# Values estimated by a neural network for materials that may not exist

When the junction between CaSnO3 and CaSn0.5Ge0.5O3, strained to AgSbO3 (001) is calculated with an ML model of a dielectric-dependent hybrid+SOC (remark: this method failed a lab check), the valence band offset (CaSnO3 relative to CaSn0.5Ge0.5O3) is -0.22 eV.